Values estimated by a neural network for known or invented materials (not calculations):

At the ML-r2SCAN level, monoclinic MgIn2Se2S2 (C2, No. 5) (at 300 K) shows a phonon thermal conductivity of the isotopically pure crystal of 5.7 W m-1 K-1. According to ML-HSE06, tetragonal Cs2EuBr4 (I4/mmm, No. 139) has an estimated bandgap of 2.83 eV. According to ML-r2SCAN, tetragonal Zn5CuAg8As (P4/mmm, No. 123) has an estimated bandgap of 0.00 eV. According to ML-HSE06, orthorhombic BeCd2SiAsPSe2 (Pmm2, No. 25) has an estimated bandgap of 1.51 eV. According to ML-r2SCAN+rVV10, glassy Ge0.2P0.02Se0.75S0.03 (remark: a learned potential made the glass) has a formation energy per atom of -0.10 eV per atom. At the ML-r2SCAN level, monoclinic Zr2GaP (100) (P2_1/m, No. 11) shows a vacuum work function of 4.19 eV. According to ML-r2SCAN+U, orthorhombic Mg3Ni2Zn3O8 (C222, No. 21) has an estimated bandgap of 2.59 eV. According to ML-HSE06, the (010) surface of CsGe3PbW2 (Pbcn) (from the bulk band edges) has an ionisation energy of 2.43 eV. According to ML-r2SCAN, Bi3Pt on amorphous Al2O3 (remark: a learned potential made the glass; this method failed a lab check) has an effective work function of 4.27 eV. At the ML-r2SCAN level, orthorhombic Ba3ZnCr4S4O24 (P2_12_12, No. 18) shows a rigidity modulus of 33.6 GPa. At the ML-r2SCAN+rVV10 level, Ta2OsAgSnAs (R3m) shows a bulk modulus B_0 of 167 GPa. According to ML-r2SCAN, glassy Al0.75Ti0.25O1.625 (remark: a learned potential made the glass) has an estimated gap with tail states of 3.16 eV.